# Neural-network predictions for known or invented materials (not first-principles results)

Compound & Space group & Theory & Result \\
\hline
MgAl2GeF4 & I-42m & ML-r2SCAN+rVV10, without spin-orbit coupling, averaged at 300 K, over all directions & mean hole mass 1.05 mₑ \\
sodium scandium hafnium sulfide (Na$_2$Sc$_2$HfS$_6$) & P-1, No. 2 & ML-r2SCAN+rVV10 & hole mass 0.77 m_e \\
aluminum metaborate (AlB$_3$O$_6$) & P2$_1$/c, No. 14 & ML-r2SCAN+rVV10 & hole mass 4.1 m_e \\
Zn$_2$Cu$_3$AsO$_6$ & R-3c, No. 167 & ML-r2SCAN & hole mass 3.8 m_e \\
Ga$_2$VO$_7$H$_3$ & C2/m, No. 12 & ML-r2SCAN & hole mass 3.8 m_e \\
Si15H7ClO2 & P-1 & ML-r2SCAN+rVV10 & hole mass 0.98 m_e \\
GaGeSb$_8$Se$_8$ & P1, No. 1 & ML-r2SCAN+rVV10 & hole mass 1.21 m_e \\
La12W4O25Cl10 & P1 & ML-r2SCAN+rVV10 & hole mass 7.5 m_e \\